Estimated by a model fitted to DFT

At the ML-estimated HSE06 level, one Si atom in place of a host O atom as a nearest neighbour of N at an interstitial site in beta-Ga2O3 shows a binding energy of the 0 complex of 1.59 eV.
According to ML-estimated r2SCAN, antimony migration by the vacancy mechanism in Rh in Fm-3m (fcc, on Rh's site, paired with a vacancy of Rh) has an energy barrier for diffusion (excluding formation) of 1.91 eV.
According to ML-predicted HSE06, the complex formed by interstitial vanadium and Se at a substitutional site in Si has a pairing energy (energy cost of separating the pair) for p-type limit, EF = Ev of -0.53 eV.
According to surrogate HSE06, a complex of Mn in place of one In atom and interstitial Li in bixbyite In2O3 in Ia-3 has a binding energy for Mn_In(+1) + Li_i(+1) → Mn_In–Li_i(+2) of -0.29 eV.
At the surrogate HSE06 level, a complex of Sc at an Y site and interstitial H in bixbyite Y2O3 shows a binding energy evaluated at mid-gap of 0.21 eV.
According to ML-predicted HSE06, Cl on O's site next to Si on Ti's site in rutile TiO2 (remark: shallow levels aren't counted) has a transition level below conduction band (+3/+1) of 2.88 eV.
At the estimated HSE06 level, C on O's site next to Cu on Hf's site in monoclinic HfO2 (remark: shallow levels aren't counted) shows a thermodynamic charge transition level (+2/+1) from the valence band of 2.55 eV.
According to ML-predicted r2SCAN, interstitial Ni diffusion in InP in F-43m (zinc-blende, charge 0) has a diffusion barrier of 0.69 eV.
At the surrogate HSE06 level, B on Si's site next to F on O's site in zircon (ZrSiO4) shows a binding energy (positive if they attract) (between neutral defects) of 6.14 eV.
At the estimated HSE06 level, the nearest-neighbour configuration of the F interstitial and the B_Ca substitutional defect in fluorite CaF2 shows a pair binding energy at total charge +1 of 0.89 eV.
At the ML-predicted HSE06 level, the Cd_Ga-F_i complex in zinc-blende GaP shows a binding energy with the Fermi level at the valence band's top of 0.48 eV.
According to ML-predicted HSE06, the Na_Zn substitutional defect as a nearest neighbour of one K atom in an interstitial position in wurtzite ZnO in P63mc has a binding energy (positive if they attract) (between neutral defects) of 3.22 eV.
At the ML-predicted HSE06 level, a complex of a single Zr atom replacing Zn and a single Fe interstitial at nearest-neighbour separation in cubic ZnSe (remark: shallow levels aren't counted) shows a transition level above valence band (+1/0) of 1.85 eV.
According to ML-HSE06, a nearest-neighbor pair of Ta replacing a Ge atom and Sr substituting for Ge in quartz-type GeO2 has a neutral binding energy of 4.22 eV.
At the ML-HSE06 level, a vacancy left by a missing B atom immediately neighbouring a single Cu interstitial in BN in F-43m shows a charge-neutral pair binding energy of 7.58 eV.
At the ML-estimated HSE06 level, C on Te's site next to I on Te's site in zinc-blende CdTe shows a charge-conserving binding energy for C_Te(-2) + I_Te(+1) → C_Te–I_Te(-1) of 0.65 eV.
According to ML-HSE06, N on Al's site next to interstitial Co in wurtzite AlN has a binding energy (positive if they attract) (between neutral defects) of 4.63 eV.
According to ML-estimated HSE06, a nearest-neighbor pair of substitutional Te on the O sublattice and a Li atom occupying a Cu site in Cu2O in Pn-3m (remark: shallow levels aren't counted) has a ε(+1/0) above the valence band maximum of 0.5 eV.
At the surrogate HSE06 level, As on C's site next to Cd on C's site in diamond (C) shows a charge-conserving binding energy for As_C(+1) + Cd_C(-1) → As_C–Cd_C(0) of 1.48 eV.
At the surrogate HSE06 level, the first-neighbour pair formed by an extra O atom between lattice sites and a single Cd atom replacing Al in zinc-blende AlAs shows an association energy for Cd_Al(-1) + O_i(0) → Cd_Al–O_i(-1) of -0.03 eV.
At the estimated HSE06 level, the Se_As-K_i pair in zinc-blende GaAs in F-43m shows a binding energy of the pair in charge state 0 of -0.07 eV.
At the ML-predicted HSE06 level, the W_Zr substitutional defect and Cl at a site normally held by O side by side in monoclinic ZrO2 in P21/c shows a binding energy of the complex formed via Cl_O(+1) + W_Zr(+2) → Cl_O–W_Zr(+3) of -0.18 eV.
At the ML-HSE06 level, the O_Si-C_i complex in zinc-blende SiGe in F-43m (an ordered alloy) shows a binding energy with pair and constituents neutral of 2.38 eV.
At the surrogate HSE06 level, the Al_W-O_Se complex in 2H-WSe2 shows a binding energy (positive if they attract) (Fermi level at the valence band's top) of 0.44 eV.